Predictions of a model fitted to DFT (not calculations).

formula & symmetry & system & method & remark & result \\
\hline
cubic Ba$_2$AcPaO$_6$ & #225 & (210) surface plane & ML-r²SCAN & - & ionization energy 3.75 eV \\
LuFe4CoPd & R-3m & - & ML-r²SCAN & - & plasma frequency 3.84 eV \\
tetragonal MgRh$_4$Pt$_3$ & #139 & - & ML-r²SCAN & - & estimated band gap 0.00 eV \\
monoclinic Ga$_6$AgSbAu$_2$O$_{14}$ & #9 & - & ML-r²SCAN & - & bulk modulus 126 GPa \\
bilayer MnNi2Se3 & - & - & ML-r2SCAN+rVV10 & this method failed a lab check & work of separation 0.399 J/m² \\
tetragonal CrNi$_6$Se & #123 & - & ML-r²SCAN & - & bulk modulus 174 GPa \\
tetragonal SrSnSb$_2$ & #122 & - & ML-HSE06+D3 & - & formation energy -0.47 eV per atom \\
Y5Ir4 & Pnma & (101) surface & ML-r²SCAN & - & work function 3.08 eV \\
tetragonal BaMgCl$_4$F$_{16}$ & #82 & - & ML-r2SCAN+rVV10 & - & shear modulus 8.9 GPa \\
cubic SrS & #225 & La incorporated on the Sr sublattice, in the growth regime where the defect forms most readily & ML-r2SCAN+rVV10 with HSE06 band edges & further charges may be stable & formation energy with Fermi level in mid gap -1.09 eV \\
triclinic W$_3$SeO$_{12}$ & #1 & neutral vacant Se site, Se-rich chemical potentials & ML-r2SCAN+rVV10 & - & formation energy 6.67 eV \\
triclinic C$_{16}$H$_{32}$CaN$_{14}$O$_6$ & #2 & - & ML-r2SCAN+rVV10 & - & formation energy -0.37 eV per atom \\
BiAl2O6 & P-1 & (001) facet, from the bulk band edges & ML-HSE06 & - & ionization energy 8.37 eV \\
Ru$_3$Os in contact with a-ZrO$_2$ & - & - & ML-r²SCAN & a learned potential made the glass; this method failed a lab check & effective work function 4.49 eV \\
SrCaHf7O16 & R3 & (01-12) surface & ML-r²SCAN & - & ionization energy 6.10 eV \\
hexagonal Al$_5$C$_3$N & #194 & Rh incorporated on the Al sublattice & ML-HSE06 & further charges may be stable & transition level above valence band (0/-1) 1.17 eV \\